| Compound | Functional | Remark | Work of separation [J/m²] |
|---|---|---|---|
| P63/mmc AuSn(10-11) on Pnma Sb2Se3(100) | ML-r2SCAN+rVV10 | this method failed a lab check | 0.56 |
| CaTe (100) [Fm-3m] on top of ZnSiAs2 (110) [I-42d] | ML-r2SCAN+rVV10 | this method failed a lab check | 0.33 |
| Fe (110) [Im-3m] on top of Mg2Si (110) [Fm-3m] | ML-r2SCAN+rVV10 | this method failed a lab check | 2.78 |
| Pm-3m MgAu(100) on P21/c As2Se3(010) | ML-r2SCAN+rVV10 | this method failed a lab check | 1.22 |
| GdAlO3 (100) [Pnma] on top of MgO (100) [Fm-3m] | ML-r2SCAN+rVV10 | this method failed a lab check | 1.04 |
| Pnma Cr3C(001) on I41/amd WB(001) | ML-r2SCAN+rVV10 | this method failed a lab check | 5.84 |
| Li2S (110) [Fm-3m] on top of SrSnO3 (010) [Pnma], coincidence cell 2 | ML-r2SCAN+rVV10 | this method failed a lab check | 1.37 |
| I41/amd Sn(100) on P-3m1 Zr5Te6(11-20) | ML-r2SCAN+rVV10 | this method failed a lab check | 1.24 |